Estimates from a network trained on simulations for known or invented materials (not first-principles results):

[ML-r2SCAN+rVV10] trigonal MgAg₂C₂O₆ [P3̄, trigonal]: estimated least direct gap slope with log volume = -2.55 eV
[ML-DFT-r2SCAN] La2TiO5 [Cmc21]: estimated least direct gap slope with log volume = -0.03 eV
[ML-DFT-r2SCAN] orthorhombic YCaB₃O₇ [Cmme, orthorhombic]: estimated least direct gap slope with log volume = -2.22 eV
[ML-DFT-r2SCAN] tetragonal bismuth indate [P4̄2₁m, tetragonal]: estimated least direct gap slope with log volume = 0.07 eV
[ML-r2SCAN+rVV10] triclinic Bi₄Te₃S₃ [P1̄, triclinic]: estimated least direct gap slope with log volume = 3.17 eV
[ML-r2SCAN+rVV10] rhombohedral HgP₂ [R3m, rhombohedral]: estimated least direct gap slope with log volume = 1.73 eV
[ML-DFT-r2SCAN] LaF3 [P-3c1]: estimated least direct gap slope with log volume = -4.82 eV
[ML-DFT-r2SCAN] Na2CaAlF7 [Imma]: estimated least direct gap slope with log volume = -5.19 eV
[ML-r2SCAN+rVV10] tetragonal Zn₂SeTe [I4̄2d, tetragonal]: estimated least direct gap slope with log volume = -4.78 eV
[ML-DFT-r2SCAN] monoclinic TiNaTeO₆ [C2/c, monoclinic]: estimated least direct gap slope with log volume = 0.16 eV
[ML-DFT-r2SCAN] Ag2BAsS4 [Pmn21]: estimated least direct gap slope with log volume = 0.79 eV
[ML-r2SCAN+U] monoclinic Ni₃Ga₈Mg₅P₄O₃₂ [Pc, monoclinic]: estimated least direct gap slope with log volume = -2.25 eV